Surrogate-model predictions

Crystal  System  Theory  Stabilization energy of the pair in Te_O(0) + Cu_i(+2) → Te_O–Cu_i(+2) [eV]
monoclinic ZrO2  nearest-neighbor pair of a Cu atom at an interstitial site and Te at an O site  ML-HSE06  0.56